# A fitted model's guesses for real and hypothetical materials (not first-principles results)

compound & space group & functional & result \\
\hline
HfNbRh6 & P-6m2 & ML-r2SCAN & plasma frequency 4.95 eV \\
LiSm4Ni & F-43m & ML-r2SCAN & plasma frequency 1.49 eV \\
Cu3 Dy2 Ga1 & Cm & ML-r2SCAN & plasma frequency 3.51 eV \\
In3 La3 Ni2 & C2/m & ML-r2SCAN & plasma frequency 2.90 eV \\
Al5 Pt20 Sc9 Zr6 & P$\bar{3}$ & ML-r2SCAN & plasma frequency 2.27 eV \\
Ir2 Mg5 Rh1 & Pbam & ML-r2SCAN & plasma frequency 3.65 eV \\
C2 N1 Re6 & Cmcm & ML-r2SCAN & plasma frequency 4.21 eV \\
Al5 Mg15 Pd7 Y10 & Pm & ML-r2SCAN & plasma frequency 2.52 eV \\
Bi4 Rh15 Zn1 & P4/mmm & ML-r2SCAN & plasma frequency 2.74 eV \\
Ag3 Ba1 Ge1 Mo1 Si2 & Pm & ML-r2SCAN, from the Fermi surface & mean plasma energy ħω_p 3.17 eV \\
Ag1 Ca3 Cu2 Ge9 Sb2 Sr1 & Fmmm & ML-r2SCAN & plasma frequency 2.67 eV \\
Ag2 Al2 Ba4 Ge4 Si3 & I4/mmm & ML-r2SCAN & plasma frequency 3.07 eV \\